Tm2LuTl3O6 [P63/mmc]
functional: ML-r2SCAN meta-GGA
conduction-band effective mass: 0.42 mₑ

O<sub>7</sub>Sb<sub>2</sub>Zn<sub>2</sub> [Imma, #74]
functional: ML-r2SCAN meta-GGA
conduction-band effective mass: 0.252 mₑ